Machine-learning estimates, not calculations

Calculations on a film of Ca(001) on Li₂O(111) with surrogate r2SCAN+rVV10 (remark: this method failed a lab check: a work of adhesion's change between two substrates) yield a W_sep of 0.42 J m-2.
With surrogate r2SCAN+rVV10, we obtain for a film of ZrGe₂(010) on LaCuO₂(011̄2) (remark: this method failed a lab check: work of separation) a W_sep of 1.49 J m-2.
Calculations on a film of TaNi₂(110) on Ca(110) with surrogate r2SCAN+rVV10 yield a W_sep of 2.25 J m-2.
Calculations on P4/mmm FePt(100) on I4/mmm Tb2O2Te(102) with surrogate r2SCAN+rVV10 (remark: this method failed a lab check: work of separation) yield a W_sep of 1.96 J m-2.
Calculations on P-3m1 Ti2O(10-10) on I41md TaP(101) with surrogate r2SCAN+rVV10 yield a W_sep of 4.38 J m-2.
With surrogate r2SCAN+rVV10, we obtain for a film of TaN(101̄0) [P6̄m2] on Sr₃SiO(010) (remark: this method failed a lab check: work of separation) a W_sep of 1.24 J m-2.
With surrogate r2SCAN+rVV10, we obtain for a film of RuAl(111) on Sc₂C(0001) a W_sep of 3.86 J m-2.
With surrogate r2SCAN+rVV10, we obtain for a film of ZrIr₃(111) on Hf₂Ge(112) a W_sep of 4.55 J m-2.